| Formula | Space group | Case | Theory | Remark | Result |
|---|---|---|---|---|---|
| L12 HfIr3(110)/cubic CsCl(110) stack | - | - | ML-r²SCAN+rVV10 | this method failed a lab check | work of separation 0.93 J/m² |
| HfAgGa | P-6m2, No. 187 | (11-22) slab | ML-r2SCAN | - | work function 4.11 eV |
| HfNb2C3 | P6/mmm, No. 191 | - | ML-r2SCAN | - | energy of formation -0.74 eV/atom |
| cadmium gallium telluride (CdGa2Te4) | I-4, No. 82 | V_Cd defect, at the allowed chemical potentials that minimize its formation energy | ML-r²SCAN+rVV10 with HSE06 band edges | further charges may be stable | formation energy with Fermi level in mid gap 0.53 eV |
| non-crystalline Zr–Y–Hf–Al–O (15.1 at.% Zr, 11.9 at.% Y, 5 at.% Hf, 4 at.% Al and 64 at.% O) | - | - | ML-r2SCAN | a learned potential made the glass | static dielectric constant 20.3 |
| Mg6GeO8 | Fm-3m, No. 225 | V_O⁰ defect, under oxygen-rich conditions | ML-r2SCAN | - | defect formation energy 6.02 eV |
| Re in Cu at 450 K | - | - | ML-r2SCAN | - | free energy of segregation to grain boundaries -0.27 eV |
| ScRh3Sn2 | P-3m1, No. 164 | - | ML-r2SCAN | - | shear modulus 36.7 GPa |
| HgSe | P3221 | Br on Se's site | ML-r²SCAN+rVV10 with HSE06 band edges | further charges may be stable | transition level above valence band (+1/0) 1.40 eV |
| gold (Au) | - | Mn as a dilute alloying solute | ML-r2SCAN | - | heat of solution from its element -0.88 eV |
| AlGaAs (Al fraction 0.375)/GaAsSb (Sb fraction 0.4375) grown on GaAs(001) | - | - | ML-HSE06 + spin-orbit coupling | this method failed a lab check | electron barrier from the first layer into the second -0.14 eV |
| a-Al2O3/largely disordered BeIr interface | - | - | ML-r2SCAN | a learned potential made the glass | unrelaxed work of separation 2.69 J/m² |